Estimated by a model fitted to DFT

crystal; symmetry; system; theory; remark; result
sphalerite-type cadmium telluride; -; Na interstitial paired with P substituting for Te; estimated HSE; -; binding energy (positive if they attract) (between neutral defects) 1.98 eV
diamond cubic Si; Fd-3m; interstitial Mn next to interstitial Si; estimated HSE; shallow levels aren't counted; transition level above valence band (0/-1) 1.13 eV